crystal & space group & case & functional & remark & formation energy with Fermi level at valence band top (charge +1) [eV] \\
\hline
In2N4W & I-42d & W antisite on the In site, in the growth that favours it most & ML-r²SCAN with HSE06 band edges & further charges may be stable & 0.8 \\